These calculated values have been blurred a little, so none is exact

* baddeleyite-type HfO2, Cu interstitial neighboring S incorporated on the O sublattice (Cu(i)–S(O)): approximate HSE06 (remark: a level of S_O–Cu_i may be missing) E_b (positive = bound) for S(O)⁰ + Cu(i)⁺² -> (S(O)-Cu(i))⁺² 0.38 eV